ML-HSE06 hybrid DFT predicts that CuAlSn2P4 [Pmn21] has an electronic permittivity of 10.1.

ML-r2SCAN meta-GGA predicts that C2H4CuN8O2 [P-1] has an electronic permittivity by r2SCAN of 3.28.

ML-r2SCAN meta-GGA gives CuC2S2O6F6 [C2] an electronic permittivity of 2.40.

ML-r2SCAN meta-GGA predicts that CaSnS2 [P4/mmm] has an electronic permittivity of 15.4.

ML-HSE06 hybrid DFT predicts that SrSO4 [I41/amd] has an electronic permittivity of 2.43.

ML-r2SCAN meta-GGA gives RuTe4O4F20 [I-4] an electronic permittivity by r2SCAN of 2.46.

ML-r2SCAN meta-GGA predicts that LiSr2Ga(SeN2)4 [P21/c] has an electronic permittivity of 4.16.

ML-r2SCAN meta-GGA gives BaTiB2Se6 [P1] an electronic permittivity of 8.4.